# Predictions of a model fitted to DFT for materials that may not exist

Calculations on amorphous Si36S44Se20 with ML-HSE06 (remark: a learned potential made the glass) yield an estimated gap without tail states of 3.42 eV.

Calculations on a (011) slab of BaLaTi2O5N (#26) with ML-r²SCAN+rVV10 yield a surface energy of 1.40 J/m2.

Calculations on F replacing Te in Zn3BeTe4 (#215) (at the defect's most favorable μ limit) with ML-r²SCAN+rVV10 with HSE06 band edges (remark: further charges may be stable) yield a formation energy with Fermi level in mid gap of 2.70 eV.

With ML-r²SCAN+rVV10 with HSE06 band edges, we obtain for hexagonal Ti2AlN (0001) on cubic ZnSe (110) (remark: this method failed a lab check) an electron barrier of 0.14 eV.

With ML-HSE06, we obtain for a Na monovacancy in NaLi3GeO4 (#88) (remark: further charges may be stable) a transition level above valence band (0/-1) of 0.80 eV.

Calculations on Cu8Se5S (#216) with ML-r²SCAN+rVV10 yield a shear modulus of 18.4 GPa.

Calculations on Al replacing Sn in Mg2SnGeP4 (#82) (at the defect's most favorable μ limit) with ML-r²SCAN with HSE06 band edges (remark: further charges may be stable) yield a formation energy with Fermi level in mid gap of 0.41 eV.

Calculations on Ag2CeNp2S6 (C2/m) with ML-HSE06 yield an estimated band gap of 0.48 eV.

With an ML model of a dielectric-dependent hybrid + SOC, we obtain for β-Al0.75In0.25GaO3/β-AlGaO3 on β-Al1.25In0.25Ga0.5O3(001) (remark: this method failed a lab check) a hole barrier from the first layer into the second of 0.11 eV.

Calculations on TiSi2 (111) [Fddd] on rhombohedral Ba3As2O8 (0001), lattice match 2 with ML-r²SCAN+rVV10 with HSE06 band edges (remark: this method failed a lab check) yield an electron barrier of 2.99 eV.

With ML-r²SCAN, we obtain for an amorphous SiO2/HfO2 stack with an oxide layer whose cations are 75% terbium and 25% tin (remark: a learned potential made the glass; this method failed a lab check; the HfO2 is largely crystalline) a threshold shift of -0.333 V.

With ML-r²SCAN+rVV10 with HSE06 band edges, we obtain for single-layer GaSe contacted by W (100) (remark: this method failed a lab check) an electron barrier of 1.70 eV.

Calculations on Li2SrTa2O7 (I4/mmm) with ML-r²SCAN yield an electron effective mass of 0.49 m_e.

With ML-r²SCAN+rVV10 with HSE06 band edges, we obtain for cubic LuMg (110) on cubic KTaO3 (110) (remark: this method failed a lab check) an electron barrier of -0.25 eV.

With ML-r²SCAN+rVV10, we obtain for single-layer PtS2 contacted by ZrC (100) a unrelaxed work of separation of 0.84 J/m².

With ML-r²SCAN+rVV10, we obtain for RbCeMnSe3 (#63) a hole mass of 31.6 m_e.

Calculations on a (100) slab of AsPO3 (#15) (from the bulk band edges) with ML-HSE06 yield an ionization potential of 6.91 eV.

Calculations on V2C on a β-Ga2O3 (-201) substrate with ML-r²SCAN with HSE06 band edges (remark: this method failed a lab check) yield an electron barrier of -0.16 eV.

With ML-r²SCAN, we obtain for LaMgZnNbN4 (#144) an estimated band gap of 2.65 eV.

Calculations on PtSn on a 4H-SiC (000-1) substrate with ML-r²SCAN yield an interface energy of 1.33 J/m².

Calculations on an amorphous SiO2/HfO2 gate stack with NaO_x dipole layer with ML-r²SCAN (remark: a learned potential made the glass; this method failed a lab check; the HfO2 is largely crystalline) yield a threshold shift of -1.634 V.

Calculations on single-layer phosphorene contacted by VS2 with ML-r²SCAN+rVV10 yield a unrelaxed work of separation of 0.33 J/m².

Calculations on bilayer ZrOCl with ML-r²SCAN+rVV10 (remark: this method failed a lab check) yield a work of separation of 0.230 J/m².

Calculations on a (110) slab of CdFe2Te4 (#31) with ML-r²SCAN+rVV10 yield an ionization potential of 5.22 eV.

Calculations on VAu2 on an AlGaSb2 (110) substrate with ML-r²SCAN yield an interface energy of 0.46 J/m².

With ML-r²SCAN+rVV10, we obtain for Ti12Ni3Te8Se16 (#160) a formation energy of -1.03 eV/atom.

Calculations on amorphous AlTiTaOx (Al:Ti:Ta = 77:17:6) with ML-r²SCAN+rVV10 (remark: a learned potential made the glass) yield a density of 3.77 g/cm³.

With ML-r²SCAN, we obtain for Mg/Cu site exchange in Mg3Cu8In (#160) (charge: 0) an energy to exchange two nearby atoms of 0.61 eV.

Calculations on amorphous MgAlGeLaOx (Mg:Al:Ge:La = 49:28:13:10) with an ML model of a learned potential yield a density of 3.57 g/cm³.

With ML-r²SCAN+rVV10, we obtain for Zn6Ge3Bi9Rh2S12 (#4) a formation energy of -0.46 eV/atom.

Calculations on Al2O3 with a PtLu metal gate with ML-r²SCAN (remark: a learned potential made the glass) yield a unrelaxed work of separation of 2.40 J/m².

With ML-r²SCAN, we obtain for LiPr3Ge4O13 (#2) a shear modulus of 40.6 GPa.